Estimated by a model fitted to DFT

3C-carborundum, vacancy-mediated titanium diffusion on the silicon sublattice, doubly negative
functional: ML-r2SCAN
migration barrier: 3.95 eV

tetragonal zirconium(IV) oxide, vacancy-mediated niobium diffusion on the zirconium sublattice, triply negative
functional: ML-estimated r2SCAN
migration barrier: 3.43 eV

bixbyite diindium trioxide, ruthenium interstitial migration, net charge 0
functional: estimated HSE06
migration barrier: 1.54 eV

indium monophosphide (InP), potassium interstitial migration, singly positive
functional: ML-HSE06
migration barrier: 1.19 eV